Neither calculated nor measured, every value below is a machine-learned model's estimate of what the named method would find. Some random noise has been added.

The entry for the complex formed when a single palladium interstitial joins the vacancy-centred Sb3V cluster in diamond cubic Si (Fd-3m) records the ML-estimated DFT-HSE06 trapping energy (energy released when the neutral cluster binds one more neutral interstitial) as 1.80 eV.
Checked the ML-estimated DFT-HSE06 E_b (neutral pair from neutral constituents, > 0 is attractive) for the (Cd(Mg) + F(O)) complex in magnesium oxide and got about 1.6 eV.
We consider nitrogen at an interstitial site at an interface site in the Cr₃Ga/Si (110) stack (remark: an idealized interface), for which the ML-estimated DFT-r2SCAN segregation energy (final minus initial energy as the dopant leaves the semiconductor interior for the best interface site) is -2.14 eV.
Evaluating the work of separation (relaxed separated slabs minus the joined interface, per unit area, with the impurity on its preferred side) for Ni (111) on Hf-terminated SrHfO₃ (010) (orthorhombic perovskite type) with boron impurities at 3.0e14 cm⁻² between them (remark: not checked against measurements) with ML-estimated DFT-r2SCAN gives 1.8 J/m^2.
The relaxed work of separation (cost per unit area of detaching the film, with the impurity on the more favourable face) that ML-estimated r2SCAN+rVV10 assigns to the CuAu (101)/WO₃ (001) (monoclinic tungsten trioxide type) interface after the addition of 4.6 atoms/nm² of carbon (remark: this method failed a lab check: a work of adhesion's change between two substrates) is 0.4 J/m^2.
This section concerns Ag (111) on OsO₂ (101) (rutile type) with 6.1e14 chromium atoms per square centimetre between them (remark: not checked against measurements), whose relaxed separation energy per unit area in ML-estimated DFT-r2SCAN is about 1.3 J/m^2.
[ML-estimated DFT-r2SCAN] The minimum segregation energy (interface minus semiconductor interior, at the most favourable site) for sulfur on the Ge sublattice at the Ge (111) face beneath a layer of TaGe₂ (CrSi2 type) (remark: an idealized interface) is -3.3 eV.
Next is one tungsten atom in an interstitial position at the plane of contact between Zr₅Si₃ and Si (111) (remark: an idealized interface), where ML-estimated DFT-r2SCAN puts the dopant segregation energy (best interface site relative to the semiconductor interior, negative if the interface is preferred) at -3.62 eV.
Estimated relaxed separation work for the AgMg (110)/IrO₂ (100) (rutile type) stack with titanium at 0.92 monolayer coverage between the layers (remark: this method has passed no lab check, and failed one on pairs that react) (ML-estimated r2SCAN+rVV10): 0.34 J/m^2.
With the ML-estimated DFT-HSE06 functional, the total binding energy (neutral cluster relative to all its separate neutral parts, positive if bound) for a single C2Al2V defect in diamond-cubic germanium (Fd-3m, #227) works out to 0.8 eV.
